Rough figures, taken from calculations and perturbed at random.

Checked the approximate r²SCAN 3D migration energy E_m (upper bound) for La interstitial migration in hafnium oxide HfO₂ (Pca2₁, No. 29, polar orthorhombic, triply positive) (remark: In r2SCAN a form with the displaced host atom further from the guest, or the host further rearranged, lies up to 0.3 eV below the lowest compact form; The r2SCAN search in 96 sites also met a path whose top is at only about 2.9 eV) and got 4.08 eV.
The approximate r²SCAN value of the 3D migration energy E_m (upper bound) for Ag interstitial migration in SiC (P6₃mc, No. 186, 4H, singly positive) is about 1.60 eV.
For Ga interstitial migration in lithium tantalum oxide LiTaO₃ (R3c, No. 161, rhombohedral, triply positive), we find the approximate r²SCAN 3D migration energy E_m (upper bound) to be 2.92 eV.
Within the approximate r²SCAN approximation, the 3D migration energy E_m (upper bound) for migration of the B_Si–V_Si pair in nickel silicide NiSi (Pnma, No. 62, orthorhombic) takes the value 1.73 eV.
For the upper limit on E_mig for (2 0 1̄) in-plane diffusion for Zn migration by the interstitial mechanism in Ga2O3 (C2/m, β-phase, charge +2), the approximate r²SCAN value is 1.25 eV.
For migration of the C_O–V_O pair in beryllium oxide BeO (P6₃mc, No. 186, wurtzite, doubly negative) (remark: At the highest saddle the closed shell isn't the lowest electronic state), the 3D migration energy E_m (upper bound) at the approximate r²SCAN level of theory is about 5.89 eV.
